Surrogate-model predictions for known or invented materials

formula & space group & case & theory & remark & result \\
\hline
CsAg3S2 & P-3m1 & Rb(i) & an ML model of the study of a defect (r²SCAN, against HSE06's band edges) & further charges may be stable & defect's formation energy in mid-gap, under the growth that favours it 1.4 eV \\
1L-WS2/amorphous In0.8Al0.2O1.5 interface & - & - & ML-r²SCAN with hybrid band edges & a learned potential made the glass; this method failed a lab check & electron barrier -0.9 eV \\